Machine-learning estimates, not calculations

With ML-estimated r2SCAN+rVV10, we obtain for PtS(110) covered by PdCu3(100) (remark: this method failed a lab check: work of separation) an interface separation energy of 2.2 J/m^2.